Estimates, from a fitted model

# ML-estimated formation enthalpy [eV/atom]; ML-estimated melting point [K]
MnOsO3, -1.46 1622
AsPt, -0.43 1155
orthorhombic LiAsO2 (lithium metaarsenite) (space group Pbcm, orthorhombic), -1.81 808
cubic FeCo2Ni (space group Fm-3m, cubic), -0.09 1604
Rb2Al3H11, -0.23 518
Tb3CrC2O6, -2.74 2031
Li3Zn2Cl7, -1.78 625
RbReS4 (space group Pnma), -0.68 868
Fe15Si4, -0.19 1577
As0.8P0.2, 0.00 808
Cs2C3, 0.05 861
ordered In5.5Ga1.5Ti, -0.16 707
TbBiO3 (space group Pnma), -2.54 1725
K4VInF12, -3.00 769
AuPt, 0.03 1593
As6S7, -0.17 565
ZrNi4Pd, -0.44 1677
Sn0.2533B3.9687C, -0.06 2294
I1.6Cl0.4O5, -0.19 514
ZnMoH6O7, -1.36 639
Ba3As2Se6, -1.35 1158
Rb4NiO3, -1.31 1044
Bi2Te0.72Se2.28, -0.26 945
Pr2MnN3 (space group Immm), -1.36 1894
Nb4PbO11, -2.65 1577
Ca3In11, -0.35 809
ScAsO4 (scandium orthoarsenate), -2.58 1714
Pt0.97Se0.5S1.5, -0.38 1236
CdSe4, -0.24 772
LaO2, -3.27 2513
Sr2Pr4MnSe10, -1.98 1574
NaLa2SbO6, -2.89 2038